ML-hybrid DFT (HSE06) gives TiNi7Pt7W (P4/mmm) an estimated band gap of 0.00 eV.

ML-BEEF-vdW, on RPBE's structures predicts that the (0001) face of VCo3Hf2 (P-3m1, No. 164) has an adsorption energy of O by BEEF-vdW of -2.33 eV.

ML-r2SCAN+rVV10 gives amorphous Al89Y11 oxide (remark: a learned potential made the glass) a Young's modulus of 149 GPa.

ML-HSE06+SOC gives an InGaAs (In fraction 0.9375)/AlGaSb (Al fraction 0.6875) heterostructure, pseudomorphic on GaSb(001) (remark: this method failed a lab check) an electron barrier from the first layer into the second of 1.40 eV.

ML-r2SCAN with HSE06's shift predicts that amorphous Al84N11La5 oxide (remark: a learned potential made the glass; this method failed a lab check) has an estimated Tauc gap of 5.52 eV.

an ML model of a dielectric-dependent hybrid+SOC predicts that a NaTaO3/Ca0.5Pb0.5Hf0.5Ge0.5O3 heterostructure, pseudomorphic on NdGaO3(001) (remark: this method failed a lab check) has a hole barrier from the first layer into the second of -1.49 eV.

ML-r2SCAN with HSE06 band edges predicts that a Fe substitutional on Mg in Mg2(BO3)F (Pnma, No. 62) (under the most favorable growth conditions for the defect) (remark: further charges may be stable) has a formation energy with Fermi level in mid gap of 0.71 eV.

ML-r2SCAN+rVV10 with HSE06 band edges gives 1L-PbI2 supported on In(001) (remark: this method failed a lab check) an electron barrier of -0.20 eV.

ML-r2SCAN+rVV10 gives SrHfO3(010) on an InF3(01-12) substrate (remark: this method failed a lab check) a work of separation of 1.51 J/m².

ML-r2SCAN+rVV10 with HSE06 band edges gives a CoSi(110) contact to t-HfO2(001) (remark: this method failed a lab check) an electron barrier of 1.67 eV.

ML-r2SCAN with hybrid band edges gives an amorphous Ca0.9La0.1O1.05 gate dielectric on GaAs (remark: a learned potential made the glass; this method failed a lab check) an electron barrier of 1.41 eV.

ML-r2SCAN+rVV10 with HSE06 band edges gives C2/m Y2Si2O7(010) on C2/m In2Ge2O7(010) a valence offset (film less substrate) of 0.31 eV.

ML-DFT (r2SCAN) predicts that V5CuGeS10 (P42/n, No. 86) has a bulk modulus of 66 GPa.

ML-DFT (r2SCAN) predicts that Rh2HfIn (I4/mmm) has a resistivity at 300 K of 11.0 μΩ cm.

ML-r2SCAN+rVV10 predicts that ZnCd2In6Te12 (P21, No. 4) (calculated at 300 K) has an isotopically pure lattice thermal conductivity of 1.75 W/(m K).

ML-DFT (r2SCAN) predicts that the (131) face of Ba3Cu (Cmcm, No. 63) has an adsorption energy of NH3 by r2SCAN of -0.62 eV.

ML-DFT (PBEsol) predicts that Ti2GeC (R-3m, No. 166) has a resistivity at 300 K of 16.3 μΩ cm.

ML-DFT (r2SCAN) predicts that KAl3InP7 (P-43m, No. 215) has an electronic permittivity by r2SCAN of 7.99.

ML-DFT (r2SCAN) predicts that the (10-1) face of Sc12C5S (C2/m, No. 12) has a work function of 3.20 eV.

ML-HSE06+SOC gives an In0.125Ga0.875As0.8125P0.1875/In0.9375Ga0.0625As0.75P0.25 heterostructure, pseudomorphic on InP(001) (remark: this method failed a lab check) an electron barrier from the first layer into the second of -0.27 eV.

ML-hybrid DFT (HSE06) predicts that F on S's site in PoS (P42/m) (remark: further charges may be stable) has a transition level above valence band (+1/0) of 0.94 eV.

ML-hybrid DFT (HSE06) gives the (10-10) face of Cu2ReCl6 (P321, No. 150) (from the bulk band edges) an ionization potential of 6.89 eV.

ML-r2SCAN+rVV10 gives Ge and Si on each other's sites in Sc9SiGeSe5 (C2/m) (charge: 0) an energy to exchange two nearby atoms of 0.07 eV.

ML-r2SCAN+rVV10 predicts that amorphous Ge16Si29Ga25Te30 (remark: a learned potential made the glass) has a formation energy of 0.01 eV/atom.